Estimated by a model fitted to DFT

{"formula": "polar orthorhombic HfO2", "case": "interstitial K next to interstitial Mn", "xc": "estimated HSE06", "binding energy for all-neutral constituents [eV]": 1.64}
{"formula": "α-Al2O3", "case": "Sn on Al's site next to interstitial H", "xc": "ML-HSE06", "binding energy associated with Sn_Al(-1) + H_i(-1) → Sn_Al–H_i(-2) [eV]": 0.3}